Surrogate-model predictions for known or invented materials (not calculations):

When glassy cobalt-iron-phosphorus (69 at.% Co, 15 at.% Fe and 16 at.% P) is calculated with ML-r²SCAN (remark: a learned potential made the glass), the per-atom formation energy is -0.1 eV/atom.